film of Ce(001) on rhombohedral perovskite-structured LaAlO3(10−10) | ML-r2SCAN+rVV10 with HSE06 band edges | electron barrier 1.03 eV